Q: What does ML-r2SCAN+rVV10 give for a single Zr ↔ Si site swap in SiZr3Se8 (#187) (charge: 0)?
A: The swap energy ΔE_swap for two nearby atoms is 1.26 eV.

Task: estimate the ML-r2SCAN result for Cu and Pd on each other's sites in Ba6Cu2Pd (Immm) (charge: 0).
Answer: swap energy ΔE_swap for two nearby atoms 0.05 eV

Q: What does ML-r2SCAN give for a single Ga ↔ Ca site swap in Ca3Gd5Sc6Ga18Pb3 (#164) (charge: 0)?
A: The swap energy ΔE_swap for two nearby atoms is 1.69 eV.

Task: estimate the ML-r2SCAN result for a single Al ↔ In site swap in La3Al7In21BN32 (#3) (charge: 0).
Answer: swap energy ΔE_swap for two nearby atoms -0.49 eV

Q: What does ML-r2SCAN give for a single Nb ↔ Pd site swap in Nb2PdAl2 (#128) (charge: 0)?
A: The swap energy ΔE_swap for two nearby atoms is 1.37 eV.

Task: estimate the ML-r2SCAN result for a single Bi ↔ Zn site swap in La2ZnBiSe (#123) (charge: 0).
Answer: swap energy ΔE_swap for two nearby atoms 1.47 eV

Task: estimate the ML-r2SCAN+rVV10 result for a single Cu ↔ Bi site swap in BiCuP2Te6 (#148) (charge: 0).
Answer: swap energy ΔE_swap for two nearby atoms 0.80 eV

Task: estimate the ML-r2SCAN result for a single In ↔ Sr site swap in Sr2In2O5 (#46) (charge: 0).
Answer: swap energy ΔE_swap for two nearby atoms 1.85 eV

Q: What does ML-r2SCAN give for a single C ↔ Th site swap in Th4Ti2V2C3N3 (#160) (charge: 0)?
A: The swap energy ΔE_swap for two nearby atoms is 8.26 eV.

Q: What does ML-r2SCAN+rVV10 give for a single Hg ↔ Cd site swap in HgCdSe2 (#115) (charge: 0)?
A: The swap energy ΔE_swap for two nearby atoms is 0.04 eV.

Q: What does ML-r2SCAN give for a single Fe ↔ Pt site swap in FePt (#123) (charge: 0)?
A: The swap energy ΔE_swap for two nearby atoms is 0.93 eV.

Q: What does ML-r2SCAN give for a single Fr ↔ Hg site swap in FrHgF4 (#15) (charge: 0)?
A: The swap energy ΔE_swap for two nearby atoms is 2.10 eV.

Q: What does ML-r2SCAN give for Bi and Mn on each other's sites in Y2MnBBi (Cmce) (charge: 0)?
A: The swap energy ΔE_swap for two nearby atoms is 3.47 eV.

Task: estimate the ML-r2SCAN result for a single Zr ↔ Sc site swap in Sc4ZrN5 (#71) (charge: 0).
Answer: swap energy ΔE_swap for two nearby atoms -0.22 eV

Task: estimate the ML-r2SCAN+rVV10 result for a single H ↔ S site swap in Dy9H11S8 (#166) (charge: 0).
Answer: swap energy ΔE_swap for two nearby atoms 2.94 eV

Q: What does ML-r2SCAN give for La and Zn on each other's sites in LaZn (Pm-3m) (charge: 0)?
A: The swap energy ΔE_swap for two nearby atoms is 2.13 eV.